# Estimates from a network trained on simulations for real and hypothetical materials

ML-HSE06 with spin–orbit coupling gives Al0.3125Ga0.6875As/In0.3125Ga0.6875P on GaSb(001) (remark: this method failed a lab check) a conduction band lineup (In₀.₃₁₂₅Ga₀.₆₈₇₅P measured from Al₀.₃₁₂₅Ga₀.₆₈₇₅As) of 0.05 eV. ML-HSE06 with spin–orbit coupling predicts that Si0.90625Ge0.09375/In0.5Ga0.5P on Ge(001) (remark: this method failed a lab check) has a conduction band lineup (In₀.₅Ga₀.₅P measured from Si₀.₉₀₆₂₅Ge₀.₀₉₃₇₅) of 0.74 eV. ML-HSE06 with spin–orbit coupling predicts that Al0.1875Ga0.8125As0.375Sb0.625/Cd0.6875Mg0.3125Se0.8125Te0.1875 on In0.0625Ga0.9375Sb(001) (remark: this method failed a lab check) has a conduction band lineup (Cd₀.₆₈₇₅Mg₀.₃₁₂₅Se₀.₈₁₂₅Te₀.₁₈₇₅ measured from Al₀.₁₈₇₅Ga₀.₈₁₂₅As₀.₃₇₅Sb₀.₆₂₅) of -0.09 eV. ML-HSE06 with spin–orbit coupling gives In0.4375Al0.5625As0.5625P0.4375/InP on InP(001) (remark: this method failed a lab check) a conduction band lineup (InP measured from In₀.₄₃₇₅Al₀.₅₆₂₅As₀.₅₆₂₅P₀.₄₃₇₅) of -0.45 eV. ML-HSE06 with spin–orbit coupling predicts that CdS0.3125Se0.625Te0.0625/In0.25Al0.75As0.1875Sb0.8125 on InP(001) (remark: this method failed a lab check) has a conduction band lineup (In₀.₂₅Al₀.₇₅As₀.₁₈₇₅Sb₀.₈₁₂₅ measured from CdS₀.₃₁₂₅Se₀.₆₂₅Te₀.₀₆₂₅) of 1.04 eV. ML-HSE06 with spin–orbit coupling predicts that the In₀.₁₂₅Ga₀.₈₇₅As₀.₁₂₅Sb₀.₈₇₅/GaSb interface on a (001) InP substrate (remark: this method failed a lab check) has a conduction band lineup (GaSb measured from In₀.₁₂₅Ga₀.₈₇₅As₀.₁₂₅Sb₀.₈₇₅) of 0.20 eV. ML-HSE06 with spin–orbit coupling predicts that the InAlP (In content 50%)/ZnSTe (Te content 43.75%) interface on a (001) In₀.₂₅Ga₀.₇₅P substrate (remark: this method failed a lab check) has a conduction band lineup (ZnS₀.₅₆₂₅Te₀.₄₃₇₅ measured from In₀.₅Al₀.₅P) of 0.32 eV. ML-HSE06 with spin–orbit coupling gives the InAsP (P content 50%)/ZnSeTe (Te content 50%) interface on a (001) InP substrate (remark: this method failed a lab check) a conduction band lineup (ZnSe₀.₅Te₀.₅ measured from InAs₀.₅P₀.₅) of 0.88 eV. ML-HSE06 with spin–orbit coupling predicts that the In₀.₃₁₂₅Ga₀.₆₈₇₅As₀.₁₈₇₅Sb₀.₈₁₂₅/In₀.₁₈₇₅Al₀.₈₁₂₅As₀.₁₈₇₅Sb₀.₈₁₂₅ interface on a (110) ZnS₀.₂₅Te₀.₇₅ substrate (remark: this method failed a lab check) has a conduction band lineup (In₀.₁₈₇₅Al₀.₈₁₂₅As₀.₁₈₇₅Sb₀.₈₁₂₅ measured from In₀.₃₁₂₅Ga₀.₆₈₇₅As₀.₁₈₇₅Sb₀.₈₁₂₅) of 0.24 eV. ML-HSE06 with spin–orbit coupling gives Si0.5625Ge0.4375/Si0.75Ge0.25 on GaAs(110) (remark: this method failed a lab check) a conduction band lineup (Si₀.₇₅Ge₀.₂₅ measured from Si₀.₅₆₂₅Ge₀.₄₃₇₅) of -0.12 eV. ML-HSE06 with spin–orbit coupling predicts that the AlGaP (Al content 81.25%)/Al₀.₅Ga₀.₅As₀.₂₅P₀.₇₅ interface on a (001) Al₀.₇₅Ga₀.₂₅P substrate (remark: this method failed a lab check) has a conduction band lineup (Al₀.₅Ga₀.₅As₀.₂₅P₀.₇₅ measured from Al₀.₈₁₂₅Ga₀.₁₈₇₅P) of 0.21 eV. ML-HSE06 with spin–orbit coupling predicts that the InGaP (In content 62.5%)/InGaP (In content 68.75%) interface on a (001) GaAs₀.₂₅Sb₀.₇₅ substrate (remark: this method failed a lab check) has a conduction band lineup (In₀.₆₈₇₅Ga₀.₃₁₂₅P measured from In₀.₆₂₅Ga₀.₃₇₅P) of -0.01 eV. ML-HSE06 with spin–orbit coupling predicts that the AlAsP (P content 37.5%)/Al₀.₃₁₂₅Ga₀.₆₈₇₅As₀.₆₂₅P₀.₂₅Sb₀.₁₂₅ interface on a (001) In₀.₂Ga₀.₈As substrate (remark: this method failed a lab check) has a conduction band lineup (Al₀.₃₁₂₅Ga₀.₆₈₇₅As₀.₆₂₅P₀.₂₅Sb₀.₁₂₅ measured from AlAs₀.₆₂₅P₀.₃₇₅) of 0.36 eV. ML-HSE06 with spin–orbit coupling gives MgS0.25Se0.75/In0.1875Al0.8125Sb on GaAs(001) (remark: this method failed a lab check) a conduction band lineup (In₀.₁₈₇₅Al₀.₈₁₂₅Sb measured from MgS₀.₂₅Se₀.₇₅) of -0.24 eV. ML-HSE06 with spin–orbit coupling gives In0.6875Al0.3125As/In0.375Al0.4375Ga0.1875Sb on InAs(001) (remark: this method failed a lab check) a conduction band lineup (In₀.₃₇₅Al₀.₄₃₇₅Ga₀.₁₈₇₅Sb measured from In₀.₆₈₇₅Al₀.₃₁₂₅As) of 0.87 eV. ML-HSE06 with spin–orbit coupling predicts that the Hg₀.₁₂₅Zn₀.₃₇₅Mg₀.₅S₀.₄₃₇₅Se₀.₅₆₂₅/Ge interface on a (110) GaAs substrate (remark: this method failed a lab check) has a conduction band lineup (Ge measured from Hg₀.₁₂₅Zn₀.₃₇₅Mg₀.₅S₀.₄₃₇₅Se₀.₅₆₂₅) of 0.02 eV.